These calculated values have been blurred a little, so none is exact

wurtzite GaN, nearest-neighbour configuration of one In atom in place of a host Ga atom and an interstitial Li atom / approximate HSE06 / binding energy when E_F lies at the conduction band's bottom: -0.15 eV
monoclinic HfO2 [P21/c], In occupying one Hf site adjacent to Lu on the Hf sublattice / approximate HSE06 (remark: the host may rearrange around In_Hf–Lu_Hf(0)) / neutral-state association energy: 1.28 eV